A fitted model's guesses for possibly hypothetical materials.

We ran ML-RPBE on the (0001) surface of cadmium zinc selenide CdZn$_4$Se$_5$ (R3m, No. 160) and found that its E$_{ad}$ of H using RPBE is 1.5 eV.
We ran ML-RPBE on the (210) surface of platinum boride PtB (Pnma, No. 62) and found that its ΔE$_{ads}$(OH) at the RPBE level is -0.7 eV.
When the (10$\bar{1}$4) surface of yttrium molybdenum nitride YMoN$_2$ (R$\bar{3}$m, No. 166) is calculated with ML-r2SCAN meta-GGA, the DFT-r2SCAN adsorption energy of atomic fluorine is -2.2 eV.
When the (010) surface of Au2MoO4 (P2/c) is calculated with ML-RPBE, the E$_{ad}$ of O using RPBE is 3.1 eV.
We ran ML-BEEF-vdW, on RPBE's structures on the (0001) surface of La-Mg-Rh compound La$_2$Mg$_{16}$Rh (R3m, No. 160) and found that its CH$_3$ adsorption energy (BEEF-vdW) is 0.4 eV.
When the (103) surface of titanium manganese silicide TiMnSi$_2$ (Immm, No. 71) is calculated with ML-r2SCAN meta-GGA, the r²SCAN adsorption energy of H$_2$O is -0.9 eV.
When Sr$_3$HfMg$_6$TiIn$_7$ (101) (P1, No. 1) is calculated with an ML model of the study of adsorption in HSE06+D4 (starting from r2SCAN+rVV10's structures), the energy of adsorption of COOH from the D4-corrected HSE06 hybrid functional is -2.3 eV.
We ran ML-RPBE on the (210) surface of Fe12NiGe3 (Pm-3m) and found that its E$_{ad}$ of N using RPBE is -0.6 eV.
We ran ML-RPBE on the (001) surface of manganese tin phosphide Mn$_9$Sn$_7$P$_6$ (P$\bar{1}$, No. 2) and found that its E$_{ad}$ of H using RPBE is 0.0 eV.
When the (103) surface of zirconium niobium indium nitride Zr$_5$Nb$_3$InN$_4$ (P$\bar{4}$, No. 81) is calculated with ML-r2SCAN meta-GGA, the DFT-r2SCAN adsorption energy of atomic hydrogen is -1.2 eV.
We ran ML-RPBE on the (105) surface of tantalum ruthenium titanium germanide Ta$_2$Ru$_4$TiGe (I4$_1$/amd, No. 141) and found that its E$_{ad}$ of C using RPBE is 1.8 eV.
We ran ML-r2SCAN meta-GGA on the (100) surface of ErNb3CuSiMo3 (Pm) and found that its DFT-r2SCAN adsorption energy of atomic carbon is 1.1 eV.
When the (10$\bar{1}$1) surface of Mg-Ag-Sn compound MgAg$_3$Sn (R$\bar{3}$m, No. 166) is calculated with ML-RPBE, the E$_{ad}$ of N using RPBE is 1.3 eV.
When the (11$\bar{2}$6) surface of Ta-Ru compound TaRu$_3$ (R$\bar{3}$m, No. 166) is calculated with an ML model of the study of adsorption in HSE06 (starting from r2SCAN+rVV10's structures), the E$_{ad}$ of S using HSE06 is -2.9 eV.
We ran ML-RPBE on the (10$\bar{1}$0) surface of titanium vanadium gallium carbide Ti$_6$V$_2$GaC$_5$ (P6$_3$/m, No. 176) and found that its E$_{ad}$ of H using RPBE is -0.8 eV.
When the (301) surface of titanium copper silicide TiCu$_2$Si$_2$ (I4/mmm, No. 139) is calculated with ML-RPBE, the ΔE$_{ads}$(OH) at the RPBE level is -0.8 eV.
When the (041) surface of cesium lutetium zinc sulfide CsLuZnS$_3$ (Cmcm, No. 63) is calculated with ML-RPBE, the E$_{ad}$ of O using RPBE is 1.5 eV.
When the (11-1) surface of Ca8ZnSn2 (C2/m) is calculated with an ML model of the study of adsorption in HSE06 (starting from r2SCAN's structures), the E$_{ad}$ of N using HSE06 is -1.4 eV.
We ran ML-r2SCAN meta-GGA on the (100) surface of Y-Ir-Zn compound YIrZn$_2$ (Cmcm, No. 63) and found that its r²SCAN adsorption energy of CH$_3$ is 0.3 eV.
We ran ML-RPBE on the (001) surface of Mn-Pd-In compound MnPd$_4$In (P2$_1$/m, No. 11) and found that its ΔE$_{ads}$(OH) at the RPBE level is 0.5 eV.
When the (111) surface of Ba-Mg-Ru-Ga compound BaMg$_2$RuGa (P4/mmm, No. 123) is calculated with an ML model of the study of adsorption in HSE06 (starting from r2SCAN's structures), the E$_{ad}$ of H using HSE06 is -0.8 eV.
When the (111) surface of La2Ni3Zn (Fmmm) is calculated with ML-RPBE, the E$_{ad}$ of S using RPBE is -2.5 eV.
We ran ML-RPBE on the (20-21) surface of Ge2Sc3Ru (P63/mmc) and found that its E$_{ad}$ of S using RPBE is -2.7 eV.
When the (100) surface of Fe-Co-Zn compound FeCo$_6$Zn$_3$ (P2$_1$/m, No. 11) is calculated with ML-RPBE, the ΔE$_{ads}$(CO) at the RPBE level is -1.5 eV.
We ran an ML model of the study of adsorption in HSE06 (starting from r2SCAN+rVV10's structures) on AgScZrTiSe$_6$ (2$\bar{1}$$\bar{1}$2) (P312, No. 149) and found that its HSE06 adsorption energy of CO is -0.7 eV.
We ran ML-RPBE on the (0001) surface of CrHfTiO7 (R-3m) and found that its ΔE$_{ads}$(OOH) at the RPBE level is 4.8 eV.
We ran ML-RPBE on the (201) surface of Pt-Ga compound Pt$_3$Ga$_2$ (P4/mbm, No. 127) and found that its E$_{ad}$ of O using RPBE is 0.9 eV.
We ran an ML model of the study of adsorption in HSE06+D4 (starting from r2SCAN's structures) on the (011) surface of yttrium nickel arsenide Y$_2$NiAs (P$\bar{1}$, No. 2) and found that its energy of adsorption of OH from the D4-corrected HSE06 hybrid functional is -2.3 eV.
When the (110) surface of gallium iron osmium germanide Ga$_2$FeOs$_5$Ge$_2$ (P4/mbm, No. 127) is calculated with ML-r2SCAN meta-GGA, the DFT-r2SCAN adsorption energy of atomic nitrogen is -0.8 eV.
When the (010) surface of Ta-W-Ti compound Ta$_3$W$_2$Ti (Cmmm, No. 65) is calculated with ML-RPBE, the ΔE$_{ads}$(OH) at the RPBE level is -1.8 eV.
We ran ML-r2SCAN meta-GGA on the (10-10) surface of Ti6VSi2MoIr3 (P31m) and found that its r²SCAN adsorption energy of CH$_3$ is -0.4 eV.
We ran ML-RPBE on Ta$_3$B$_3$C (010) (Cmcm, No. 63) and found that its ΔE$_{ads}$(CH$_3$) at the RPBE level is 0.3 eV.